CrGeO4(SO4) (P1) | ML-r²SCAN | electron effective mass 9.6 electron masses
Mg$_{2}$WO$_{5}$ (Cmcm, orthorhombic), temp. 300 K | ML-r²SCAN | isotopically pure lattice thermal conductivity 3.22 W/(m K)
monolayer HfS2 on Ni(100) | ML-r2SCAN+rVV10 | unrelaxed work of separation 1.76 J/m²
PtSn$_{4}$–c-BN(110) interface | ML-r2SCAN with HSE06 band edges (remark: this method failed a lab check) | electron barrier 2.28 eV
2L-RhNiTe$_{4}$ | ML-r2SCAN+rVV10 (remark: this method failed a lab check) | work of separation 0.743 J/m²
a-Al$_{0.54}$Si$_{0.28}$La$_{0.1}$Mg$_{0.08}$O$_{x}$ | an ML model of a learned potential | density 3.14 g/cm³
amorphous Hf-doped ZrO$_{2}$ (12 cation % Hf) | ML-r2SCAN with HSE06's shift (remark: a learned potential made the glass; this method failed a lab check) | predicted Tauc gap 5.07 eV
CdPtO3 (Pnma) | ML-HSE06 | predicted band gap 2.19 eV
Sn$_{0.9}$P$_{0.1}$O$_{2.05}$ in contact with GaSb | ML-r2SCAN with hybrid band edges (remark: a learned potential made the glass; this method failed a lab check) | electron barrier -0.72 eV
Ni(111)/VB(111) | ML-r2SCAN+rVV10 (remark: this method failed a lab check) | work of separation 4.89 J/m²
AuInSn (F$\bar{4}$3m, cubic) | ML-r²SCAN | plasma frequency 6.75 eV
amorphous zinc indium tin oxide (Zn$_{0.43}$In$_{0.38}$Sn$_{0.19}$O$_{1.38}$) | ML-r²SCAN (remark: a learned potential made the glass) | static dielectric constant 15.1